Calculated results with some random noise added

Compound	Space group	System	Method	Remark	Result
cubic diamond (carbon)	-	pair made of a substitutional silicon dopant and a substitutional silicon dopant	approximate HSE06	-	binding energy (positive if they attract) (between neutral defects) -2.95 eV
monoclinic zirconium dioxide	P2<sub>1</sub>/c, no. 14	pair made of nitrogen substituting for oxygen and a hydrogen interstitial	approximate HSE06	-	binding energy (positive if they attract) (N_O(-1) + H_i(-1) → N_O–H_i(-2)) -0.03 eV
alpha-aluminum oxide	-	pair made of lanthanum substituting for aluminum and the aluminum vacancy	approximate HSE06	La_Al–v_Al(+2) can rearrange into a lower defect; the host may rearrange around La_Al–v_Al(+2); La_Al–v_Al can rearrange into a lower defect; the host may rearrange around v_Al(+1); v_Al can rearrange into a lower defect	binding energy (positive if they attract) (La_Al(+1) + v_Al(+1) → La_Al–v_Al(+2)) 2.27 eV
monoclinic hafnia	-	pair made of lanthanum substituting for hafnium and sulfur substituting for oxygen	approximate HSE06	a level of La_Hf–S_O may be missing	binding energy (positive if they attract) (La_Hf(-1) + S_O(+2) → La_Hf–S_O(+1)) 1.13 eV